crystal	space group	method	ε_s
V2H2F3	P-1, no. 2	ML-r²SCAN+U and HSE06	5.75
C3H10Br3HgN	P21/c	ML-DFT (r2SCAN)	6.7
RbTaB2O6	P21	ML-DFT (r2SCAN)	10.4
CaGe2P2	P2_13, no. 198	ML-r²SCAN and r²SCAN+rVV10	19.9
C20H20Br4O8	P-1	ML-r²SCAN and r²SCAN+rVV10	4.13
Ru2Mg2Se5S	Cc, no. 9	ML-r²SCAN and r²SCAN+rVV10	17.2
MoFeSr2Ba2O8	C2, no. 5	ML-r²SCAN+U and HSE06	29.3
Cs3B6H12S4Br	P63mc	ML-DFT (r2SCAN)	5.54